Estimates for ideal, clean interfaces

compound; method; remark; work of separation [J/m²]
tetragonal PbTiO3(100) grown on rhombohedral Ca2PI(10-14); ML-r²SCAN+rVV10; -; 1.03
bcc Na(110) grown on cubic BaMoO3(111); ML-r²SCAN+rVV10; -; 1.02
fluorite-type DyH2(110) grown on cubic ScAl3(110); ML-r²SCAN+rVV10; -; 1.58
P63/mmc V2AlC(0001) on I-42d CuInTe2(110); ML-r²SCAN+rVV10; this method failed a lab check: work of separation; 2.53
Hf(0001) on a Li2CO3(001) substrate; ML-r²SCAN+rVV10; this method failed a lab check: a work of adhesion's change between two substrates; 0.48
orthorhombic CoAsS(010) grown on tetragonal BiOCl(001); ML-r²SCAN+rVV10; -; 0.64
Pm-3m ScAl3(110) on P4/nmm BiOI(001); ML-r²SCAN+rVV10; this method failed a lab check: work of separation; 0.54
cubic NaCl(110) grown on cubic Li2AgSb(110); ML-r²SCAN+rVV10; -; 0.45
rhombohedral Zr3O(11-23) grown on cubic TiC(100); ML-r²SCAN+rVV10; -; 3.78
rock-salt InTe(100) grown on bcc Li(110); ML-r²SCAN+rVV10; -; 1.41
monoclinic Cu2SnS3(010) grown on hexagonal ZnO(11-20); ML-r²SCAN+rVV10; -; 0.73
Pm-3n V3Sb(110) on P4/mmm NbIr(110); ML-r²SCAN+rVV10; -; 5.24
cubic ZrMo2(100) grown on hexagonal Re(10-11); ML-r²SCAN+rVV10; -; 5.43
Sb(0001) on a Ca-terminated CaTiO3(010) substrate; ML-r²SCAN+rVV10; this method failed a lab check: a work of adhesion's change between two substrates; 0.4
hexagonal Pd2Si(10-10) grown on cubic PtSn2(110); ML-r²SCAN+rVV10; -; 2.24
hexagonal Ti2GaC(10-10) grown on orthorhombic Nb3B4(001); ML-r²SCAN+rVV10; -; 4.17
cubic LiCl(100) grown on orthorhombic AgCuS(010); ML-r²SCAN+rVV10; -; 0.27
I41/amd Sn(110) on Fm-3m LuN(100); ML-r²SCAN+rVV10; this method failed a lab check: work of separation; 0.9
trigonal La2O3(01-11) grown on rhombohedral RbLuS2(0001); ML-r²SCAN+rVV10; -; 0.24
rhombohedral NaScO2(10-14) grown on hexagonal BN(0001); ML-r²SCAN+rVV10; -; 0.34
C15 MgCu2(100) grown on cubic V3Sn(100); ML-r²SCAN+rVV10; -; 3.5
Pmmn Cu3Ge(001) on I41/amd Sn(100); ML-r²SCAN+rVV10; -; 1.56
Pnma YScO3(100) on Pnma MoO3(100); ML-r²SCAN+rVV10; -; 0.56
cubic VN(100) grown on β-Mo2N(100); ML-r²SCAN+rVV10; -; 3.84
MoSi2-type TaNi2(001) grown on hexagonal Ni3N(0001); ML-r²SCAN+rVV10; -; 4.6
pyrite-type PdSb2(110) grown on cubic CoSi2(110); ML-r²SCAN+rVV10; -; 2.45
tetragonal Co2B(110) grown on face-centered cubic Ag(100); ML-r²SCAN+rVV10; -; 2.94
rhombohedral LaCuO3(11-20) grown on hexagonal Hf5Ge3(10-10); ML-r²SCAN+rVV10; -; 6.35
cubic Li2Se(110) grown on cubic BaSnO3(110); ML-r²SCAN+rVV10; -; 1.37
monoclinic ZrTe3(10-1) grown on cubic YMg(100); ML-r²SCAN+rVV10; -; 3.09
Nb(110) on a MgTiO3(0001) substrate; ML-r²SCAN+rVV10; this method failed a lab check: a work of adhesion's change between two substrates; 1.73
I4/mmm Y2BiO2(001) on Fm-3m CoSi2(111); ML-r²SCAN+rVV10; -; 2.72